Hg2CdS3 (space group Cc), T/K = 300 / ML-r2SCAN+rVV10 / median speed (heat carriers) 1.25 km/s
K2CeMgSe4 (space group Imma), T/K = 300 / ML-r²SCAN / median speed (heat carriers) 1.87 km/s